Machine-learning estimates, not calculations

Formula & System & Functional & Remark & Result \\
\hline
polar orthorhombic HfO2 & first-neighbour pair formed by a single Al atom replacing Hf and the V_Hf defect & ML-estimated HSE06 & shallow levels aren't counted & thermodynamic 0/-1 level above the valence band 1.27 eV \\
diamond (C) & nitrogen at a carbon site paired with interstitial nitrogen & ML-predicted HSE06 & shallow levels aren't counted & location of ε(0/-1) above the valence band edge 4.9 eV \\
α-Al2O3 & complex of iron at an aluminum site and an Y_Al substitution & ML-estimated HSE06 & shallow levels aren't counted & energy of the +1/0 transition above the valence band top 1.27 eV \\
wurtzite AlN & Ga-on-Al substitution directly beside the C-on-Al substitution & ML-predicted HSE06 & shallow levels aren't counted & ε(-1/-3) − E_V 5 eV \\
hexagonal La2O3 & As_O-F_O pair & estimated HSE06 & shallow levels aren't counted & transition level above valence band (0/-2) 4.93 eV \\
α-quartz SiO2 & single Si interstitial with Fe at an interstitial site as its nearest neighbour & ML-predicted HSE06 & shallow levels aren't counted & transition level above valence band (0/-1) 6.59 eV \\
β-Ga2O3 & nearest-neighbor pair of silicon substituting for oxygen and substitutional beryllium on the gallium sublattice & ML-HSE06 & shallow levels aren't counted & -1/-2 thermodynamic level (from VBM) 4.05 eV \\
tetragonal GeO2 & Ca substituting for Ge next to F substituting for O & surrogate HSE06 & shallow levels aren't counted & location of ε(+1/0) above the valence band edge 0.65 eV \\